Rough figures, taken from calculations and perturbed at random.

The work per unit area to separate the interface without relaxation obtained with approximate r²SCAN for Cd3Zr on amorphous SiO2 (remark: a learned potential made the glass) is 0.51 J/m2.
If approximate r²SCAN is used for crystalline Ti on amorphous ZrO2 with 2 O/nm² between them (remark: a learned potential made the glass), the resulting work per unit area to separate the interface without relaxation is about 5.12 J/m2.
What does approximate r²SCAN give for the work per unit area to separate the interface without relaxation of the amorphous HfSiO4–crystalline W3AlN4 interface, with 4.5 O/nm² at the interface (remark: a learned potential made the glass)? about 3.2 J/m2.
The approximate r²SCAN result for the work per unit area to separate the interface without relaxation of crystalline TaZrN2 on amorphous HfO2 with 2 O/nm² between them (remark: a learned potential made the glass) is about 3.0 J/m2.
In this work, the energy per unit area to separate the interface into unrelaxed slabs for monolayer GaTe supported on WSi2(110) at the approximate r2SCAN+rVV10 level is about 1.0 J/m2.
Applied to monolayer InSe supported on ZrSiS, approximate r2SCAN+rVV10 gives the energy per unit area to separate the interface into unrelaxed slabs as about 0.1 J/m2.
As for monolayer h-BN on Ta(111), the energy per unit area to separate the interface into unrelaxed slabs with approximate r2SCAN+rVV10 comes out at 0.42 J/m2.
Property: energy per unit area to separate the interface into unrelaxed slabs; system: monolayer GaTe on Zr(0001) (remark: the sheet didn't stay whole); approximate r2SCAN+rVV10 value: 3.37 J/m2.
Next is the amorphous ZrO2–largely disordered Al3Ni interface, with 2 O/nm² at the interface (remark: a learned potential made the glass), where approximate r²SCAN puts the work per unit area to separate the interface without relaxation at about 2.85 J/m2.
The approximate r2SCAN+rVV10 number for the energy per unit area to separate the interface into unrelaxed slabs of monolayer ZrSe2 supported on Ag(110) is 0.92 J/m2.
At the approximate r²SCAN level, the work per unit area to separate the interface without relaxation for the amorphous ZrO2–W3Sc interface (remark: a learned potential made the glass) is about 4.3 J/m2.
The approximate r²SCAN number for the work per unit area to separate the interface without relaxation of PbRu on amorphous SiO2 (remark: a learned potential made the glass) is 0.18 J/m2.
Approximate r²SCAN puts the work per unit area to separate the interface without relaxation for the amorphous ZrO2–crystalline TiN interface, with 4.5 O/nm² at the interface (remark: a learned potential made the glass) at 4.79 J/m2.
As for monolayer phosphorene on Ag(100), the energy per unit area to separate the interface into unrelaxed slabs with approximate r2SCAN+rVV10 comes out at 0.2 J/m2.
The approximate r2SCAN+rVV10 prediction for the energy per unit area to separate the interface into unrelaxed slabs of monolayer α-In2Se3 (tetrahedral In down) supported on Sb(0001) is about 0.1 J/m2.
